# Predictions of a model fitted to DFT for possibly hypothetical materials

compound & theory & remark & work of separation [J/m²] \\
\hline
ZnF₂(101)/TaVO₅(010) stack & ML-r2SCAN+rVV10 & this method failed a lab check & 1.22 \\
Pm-3m SrTiO3(110) on Pnma GeS(100) & ML-r2SCAN+rVV10 & this method failed a lab check & 0.44 \\
P6422 TaSi2(10-10) on Pm-3m CsBr(110) & ML-r2SCAN+rVV10 & this method failed a lab check & 0.72 \\
Si(110)/Ba₂OTe(001) stack, fit 2 & ML-r2SCAN+rVV10 & this method failed a lab check & 0.52 \\
Nb₅B₆(010)/SiC₂N₄(100) stack & ML-r2SCAN+rVV10 & this method failed a lab check & 2.36 \\
Cmcm YGe3(010) on Fm-3m SrSe(100) & ML-r2SCAN+rVV10 & this method failed a lab check & 0.81 \\
Rh(100)/ZrRu(100) stack & ML-r2SCAN+rVV10 & this method failed a lab check & 5.34 \\
CaMnO₃(010)/In₂S₃(001) stack & ML-r2SCAN+rVV10 & this method failed a lab check & 1.39 \\
Nb₃B₄(001)/RbTmS₂(0001) stack & ML-r2SCAN+rVV10 & this method failed a lab check & 0.28 \\
Cmc21 Si2N2O(100) on P63/mmc Zr(0001) & ML-r2SCAN+rVV10 & this method failed a lab check & 4.17 \\
SrHBr(001)/V₂MoO₈(010) stack, fit 2 & ML-r2SCAN+rVV10 & this method failed a lab check & 0.36 \\
Y₂O₃(110)/Cu₃VS₄(110) stack & ML-r2SCAN+rVV10 & this method failed a lab check & 1.10 \\
Zr₅Te₄(110)/BaTe₃(001) stack & ML-r2SCAN+rVV10 & this method failed a lab check & 0.84 \\
HfPdSn(110)/GaAs(110) stack & ML-r2SCAN+rVV10 & this method failed a lab check & 1.86 \\
TaN(112̄0) [P6̄m2]/LiGa(111) stack & ML-r2SCAN+rVV10 & this method failed a lab check & 2.43 \\
TaON(100)/CuInO₂(011̄2) stack, fit 2 & ML-r2SCAN+rVV10 & this method failed a lab check & 1.41 \\
ZnV₂O₆(101̄)/GaSb(100) stack & ML-r2SCAN+rVV10 & this method failed a lab check & 0.63 \\
CoSi(100)/BaNb₄O₆(001) stack & ML-r2SCAN+rVV10 & this method failed a lab check & 1.74 \\
Im-3m Fe(100) on Pm-3m CoGa(110) & ML-r2SCAN+rVV10 & this method failed a lab check & 3.51 \\
NiB(010)/Cu(110) stack, fit 3 & ML-r2SCAN+rVV10 & this method failed a lab check & 3.01 \\
Mg₃Sb₂(0001)/CuAlS₂(101) stack & ML-r2SCAN+rVV10 & this method failed a lab check & 0.86 \\
Ag₃Sn(001)/TiO(001) stack, fit 4 & ML-r2SCAN+rVV10 & this method failed a lab check & 1.77 \\
CaZn₂P₂(0001)/hexagonal CuAlO₂(101̄0) stack & ML-r2SCAN+rVV10 & this method failed a lab check & 0.65 \\
monoclinic Al₂O₃(100)/ScNbO₄(010) stack & ML-r2SCAN+rVV10 & this method failed a lab check & 1.43 \\